## amorphous Ge₈As₄₆Te₂₄Se₂₂ (at.%)
ML-r2SCAN+rVV10 results
remark: a learned potential made the glass
elastic modulus: 19 GPa

## Pnnm FeSe₂ (001)/I4/mcm BaTe₂ (101) stack
ML-r2SCAN+rVV10 with HSE06 band edges results
VBM of the film relative to the substrate: -0.4 eV

## Cu₂MnSiSe₂S₂ (space group C2)
ML-r2SCAN meta-GGA results
r2SCAN electronic dielectric constant: 7.4

## amorphous Nb57Al43 oxide
ML-r2SCAN+rVV10 results
remark: a learned potential made the glass
E_form: -3.0 eV/atom

## Sc₂Sb/Ga₂AsSb (110) interface
ML-r2SCAN with HSE06 band edges results
remark: this method failed a lab check
barrier height Φ_Bn: 0.0 eV

## Ti₃Fe₂Rh(001) surface (space group P4/mmm)
ML-r2SCAN meta-GGA results
γ_surf: 2.3 J m⁻²

## NaNb₆Te₈ (space group P3̄)
ML-HSE06 hybrid DFT results
estimated energy band gap: 0.0 eV

## Y₇Al₂Te₂(310) surface (space group Imm2)
ML-RPBE results
DFT (RPBE) adsorption energy for H*: -1.1 eV